Machine-learning estimates, not calculations

When tetragonal FePt(101) on cubic Ir(100) is calculated with estimated r2SCAN+rVV10, the work per unit area to separate the interface into two free surfaces is 4.79 J/m^2.
When R-3 MgTiO3(01-12) on Cm AlGa3N4(010) [wurtzite (11-20)] is calculated with estimated r2SCAN+rVV10, the work per unit area to separate the interface into two free surfaces is 2.7 J/m^2.
When tetragonal Nb3B2(111) on tetragonal KN3(112) is calculated with estimated r2SCAN+rVV10 (remark: this method failed a lab check: work of separation), the work per unit area to separate the interface into two free surfaces is 1.14 J/m^2.
We ran estimated r2SCAN+rVV10 on P42/n Zr3Ge(100) on P6/mmm ScB2(11-20) and found that its work per unit area to separate the interface into two free surfaces is 4.23 J/m^2.